Estimates, from a fitted model

Each compound, then its ML-estimated direct gap [electron volts]
O3C, 5.55
Sn0.971Sb0.029S, 1.24
Cu2PbP2S7, 2.28
Bi3Nb5O24Sr7, 3.45
AgDyI4, 2.86
Tl3Ag11S7, 1.29
Al0.53Sc1.47O3, 6.38
Rb2Te0.04Pd0.96I6, 0.81
B6Ge, 1.44
InAl(CuTe2)2, 1.45
OsGe4As4, 1.13
HfMoS4, 1.03
BaTiAs2 (P4/nmm), 0.65
CsBaAsSe4, 2.03
Be3Se2S (Cc), 4.65
Sn0.79In0.21S, 1.47
Yb3Nd4Al9C12, 1.10
NdSCl, 3.06
Cs2PdN2, 1.74
Si0.92Sn0.08, 1.53
Al4In5GaSb10, 1.07
SbH3, 4.17
AlSe, 3.05
Ge0.2Sn0.8S, 1.37
CsPrZnO3, 4.72
TiSn2Te4, 0.37
Sn0.99In0.01S, 1.29
Co(GeB)3 (P21, #4), 1.18
GdAgTe2, 1.27
AuI3, 0.92
CuTe1.62Ni0.38Se4, 0.69
SrHoAgSe3, 2.40